These calculated values have been blurred a little, so none is exact

[approximate HSE06] HfO2 (space group Pca21), single Si atom replacing Hf adjacent to Sr occupying one Hf site (remark: the host may rearrange around Si_Hf–Sr_Hf(0)): charge-neutral pair binding energy = 1.65 eV